Properties predicted by machine learning for materials that may not exist (not simulated directly).

[ML-r²SCAN+rVV10] film of cubic Rh (100) on rhombohedral NiS (10-11), lattice match 3 (remark: this method failed a lab check): W_sep = 3.1 J m⁻²
[ML-r²SCAN+rVV10] film of monoclinic Ni3Sn4 (001) on hexagonal AlN (10-10) (remark: this method failed a lab check): W_sep = 1.8 J m⁻²
[ML-r²SCAN+rVV10] film of orthorhombic NiSb2 (010) on monoclinic HgCdO2 (11-1) (remark: this method failed a lab check): W_sep = 0.8 J m⁻²
[ML-r²SCAN+rVV10] P63/mmc LiO(11-20) on I-4 Cu2ZnSnS4(100) (remark: this method failed a lab check): W_sep = 0.8 J m⁻²